Output of a DFT surrogate for real and hypothetical materials (not first-principles results):

formula; symmetry; theory; remark; result
Rh-Co compound Rh2Co; I41/amd, no. 141; ML-r2SCAN; -; ħω_p 5.19 eV
film of amorphous La0.7Sc0.3O1.5 on InAlAs2; -; ML-r2SCAN with hybrid band edges; "a learned potential made the glass; this method failed a lab check"; conduction band offset (CBO, La0.7Sc0.3O1.5 relative to InAlAs2) 1.89 eV